Estimates, from a fitted model

For each compound: ML-estimated band gap [electron-volts]; ML-estimated melting point [kelvin]; ML-estimated volume per atom [Å^3]; ML-estimated Debye characteristic temperature [kelvins]; ML-estimated formation enthalpy [eV/atom]
SrZnSiS4 | 4.14, 1379, 22.8, 308, -1.4
K2CdSiS4 | 3.50, 1163, 25.1, 235, -1.2
BaSrBeSb2 (barium strontium beryllium antimonide) | 0.75, 1435, 31.4, 217, -0.9
Cr2In2O7 (chromium indium oxide) | 1.38, 1660, 11.22, 500, -2.0
Ba3Sc2Cu2S2O5 | 3.00, 1776, 16.75, 348, -2.7
Ba3La3Cu1.8Mg4.2O14 | 2.44, 1896, 13.31, 436, -2.9
NASICON-type RbHf2(PO4)3 | 6.54, 1867, 14.36, 439, -3.1
Y0.5Nd1.5S3 (yttrium neodymium sulfide) | 2.29, 1906, 23.3, 297, -2.4
RhPS | 1.38, 1758, 14.99, 504, -0.9
Cd2ZrO4 (cadmium zirconium oxide) | 3.59, 1894, 12.75, 388, -2.4
BiCSr3 | 0.59, 1560, 30.5, 216, -0.61
Cu5.6Ag2.4GeS6 | 1.26, 1174, 17.49, 249, -0.27
KSiO2 | 5.81, 1184, 15.48, 409, -2.7
NiCr2Se4 (nickel chromium selenide) [C2/m] | 0.61, 1237, 18.04, 260, -0.61
Zr0.7Ge0.3O2 | 5.36, 2117, 10.75, 573, -3.3
K3MgI4NO3 | 3.08, 752, 30.2, 157, -1.4
LiAlGe2S6 | 3.37, 1037, 21.7, 302, -0.9
SrBr2(H2S)2 | 4.67, 545, 19.57, 192, -1.0
AgSbSe3 | 0.86, 756, 24.6, 170, -0.17
Cd0.96In0.04Se (cadmium indium selenide) | 1.82, 1443, 28.0, 182, -0.72
Ca2CdSi2O7 | 5.62, 1689, 12.98, 476, -3.0
Dy4Ru(SO)4 | 1.02, 1866, 16.65, 318, -2.7
Rb3NdCl5.98I0.02 | 6.08, 1047, 35.6, 160, -2.4
In0.9Hg0.1Sb0.9Te0.1 | 0.25, 776, 33.1, 187, -0.15
Zn1.02Cu2.06Si0.41Ge0.57Se3.3S0.7 | 1.74, 1189, 21.0, 276, -0.49
Rb2Mg3GeAs4 | 1.27, 1277, 27.2, 251, -0.64
Tl3TaSe4 (thallium tantalum selenide) | 1.75, 896, 30.4, 104, -0.59
Eu2Y3Fe3B8O23 | 2.71, 1652, 10.54, 532, -2.9
EuNaPSe4 | 2.01, 969, 27.3, 177, -1.1
RbInSn1.25Ge0.75Se6 | 1.93, 946, 30.2, 164, -0.68
Al0.04Ga2.96Sb2P | 1.09, 1070, 25.5, 314, -0.31
KRhO2 (potassium rhodium oxide) | 1.85, 1586, 12.77, 444, -1.3